Within ML-r2SCAN meta-GGA, orthorhombic Mg6Co2Pd3Pt3Au2 [#47] is found to have a plasma frequency ω_p of 4.21 eV.
Within ML-r2SCAN, from the Fermi surface, rhombohedral Si2Se3 [#166] is found to have a direction-averaged plasma frequency of 3.53 eV.